Neural-network predictions for possibly hypothetical materials (not first-principles results):

MgNa₂SiS₄ (Pmn2₁, no. 31) was studied in ML-r²SCAN+rVV10, where its average LTC at room temperature excluding isotope scattering, from r2SCAN Boltzmann transport calculations equals 2.3 W/mK.

Cs₄Be₃P₃O₁₂Br (P4̄3n, no. 218) (at 300 K) was studied in ML-DFT (r2SCAN), where its κ_lat without phonon-isotope scattering equals 1.7 W/mK.

Within ML-DFT (r2SCAN), VTlNa₂O₄ (I4̄2m, no. 121) is found to have an average LTC at room temperature excluding isotope scattering, from r2SCAN Boltzmann transport calculations of 1.1 W/mK.

Within ML-r²SCAN+rVV10, TiAl2CdAg4S8 (Pna21) (temperature: 300) is found to have an average LTC at room temperature excluding isotope scattering, from r2SCAN Boltzmann transport calculations of 0.5 W/mK.

SrCu2S2 (Fddd) (temperature: 300) was studied in ML-r²SCAN+rVV10, where its average LTC at room temperature excluding isotope scattering, from r2SCAN Boltzmann transport calculations equals 1.3 W/mK.

AlRuCoTi (F4̄3m, no. 216) (at 300 K) was studied in ML-DFT (r2SCAN), where its κ_lat without phonon-isotope scattering equals 48 W/mK.

Ge13Te10O3 (R3) (temperature: 300) was studied in ML-r²SCAN+rVV10, where its average LTC at room temperature excluding isotope scattering, from r2SCAN Boltzmann transport calculations equals 1.1 W/mK.

Within ML-r²SCAN+rVV10, In₄Te₃S (P6₃mc, no. 186) (at 300 K) is found to have a κ_lat without phonon-isotope scattering of 5 W/mK.

Within ML-DFT (r2SCAN), ZnMg₃O₄ (R3̄m, no. 166) (at 300 K) is found to have a κ_lat without phonon-isotope scattering of 14 W/mK.

Y₆Sb₄O₁₂Te₃ (Fd3̄m, no. 227) (at 300 K) was studied in ML-DFT (r2SCAN), where its κ_lat without phonon-isotope scattering equals 2.3 W/mK.

NaTlS₂O₈ (C2/m, no. 12) was studied in ML-DFT (r2SCAN), where its average LTC at room temperature excluding isotope scattering, from r2SCAN Boltzmann transport calculations equals 1.2 W/mK.

MoTl₂O₆ (P2₁/c, no. 14) (temperature: 300) was studied in ML-DFT (r2SCAN), where its average LTC at room temperature excluding isotope scattering, from r2SCAN Boltzmann transport calculations equals 1.7 W/mK.

Within ML-DFT (r2SCAN), InY₂Sr₂Se₄ClO₁₅ (P2₁/c, no. 14) (at 300 K) is found to have a κ_lat without phonon-isotope scattering of 1.1 W/mK.

Within ML-r²SCAN+U, diopside-type MgCaGe₂O₆ (at 300 K) is found to have a κ_lat without phonon-isotope scattering of 6 W/mK.

CuNaSb₂ (Pna2₁, no. 33) (temperature: 300) was studied in ML-DFT (r2SCAN), where its average LTC at room temperature excluding isotope scattering, from r2SCAN Boltzmann transport calculations equals 1.0 W/mK.

AlBeAsS (R3m, no. 160) was studied in ML-DFT (r2SCAN), where its average LTC at room temperature excluding isotope scattering, from r2SCAN Boltzmann transport calculations equals 54 W/mK.

Within ML-DFT (r2SCAN), Ba3La3Ta2PO15 (P21) (at 300 K) is found to have a κ_lat without phonon-isotope scattering of 1.1 W/mK.

Within ML-r²SCAN+rVV10, Cu₂In₂MgTe₂S₃ (Cmc2₁, no. 36) is found to have an average LTC at room temperature excluding isotope scattering, from r2SCAN Boltzmann transport calculations of 4 W/mK.

H₄Si₃O₄ (I4̄2d, no. 122) was studied in ML-DFT (r2SCAN), where its average LTC at room temperature excluding isotope scattering, from r2SCAN Boltzmann transport calculations equals 4 W/mK.

Within ML-r²SCAN+rVV10, Hf2SiSnSb2S10 (Imm2) (at 300 K) is found to have a κ_lat without phonon-isotope scattering of 1.1 W/mK.

Ni₃Ge₂O₉H₄ (P4₂/mbc, no. 135) (at 300 K) was studied in ML-r²SCAN+U, where its κ_lat without phonon-isotope scattering equals 9 W/mK.

Within ML-r²SCAN+U, spinel Co₂ZnO₄ (at 300 K) is found to have a κ_lat without phonon-isotope scattering of 62 W/mK.

Within ML-DFT (r2SCAN), Ge2SiO6 (C2/c) (at 300 K) is found to have a κ_lat without phonon-isotope scattering of 2.2 W/mK.

Within ML-DFT (r2SCAN), GaMnLa₃S₇ (P2₁2₁2, no. 18) (at 300 K) is found to have a κ_lat without phonon-isotope scattering of 1.4 W/mK.

Within ML-DFT (r2SCAN), PtCuSm₂O₆ (P1̄, no. 2) (at 300 K) is found to have a κ_lat without phonon-isotope scattering of 6 W/mK.

RaGeF₆ (F4̄3m, no. 216) (at 300 K) was studied in ML-DFT (r2SCAN), where its κ_lat without phonon-isotope scattering equals 1.6 W/mK.

Within ML-DFT (r2SCAN), Ga₃YBaO₇ (Cmm2, no. 35) (at 300 K) is found to have a κ_lat without phonon-isotope scattering of 1.9 W/mK.

Within ML-DFT (r2SCAN), AlScN₂ (Pmc2₁, no. 26) (at 300 K) is found to have a κ_lat without phonon-isotope scattering of 52 W/mK.

HfZr3Bi6Sb2Te20 (P21/c) (at 300 K) was studied in ML-r²SCAN+rVV10, where its κ_lat without phonon-isotope scattering equals 0.9 W/mK.

Within ML-DFT (r2SCAN), Er₂O₂CN₂ (P3̄m1, no. 164) (at 300 K) is found to have a κ_lat without phonon-isotope scattering of 9 W/mK.

Within ML-r²SCAN+U, Pd₂NiCuO₆ (R3̄, no. 148) (at 300 K) is found to have a κ_lat without phonon-isotope scattering of 17 W/mK.

Li2V3Se4 (P-3m1) (at 300 K) was studied in ML-r²SCAN+rVV10, where its κ_lat without phonon-isotope scattering equals 7 W/mK.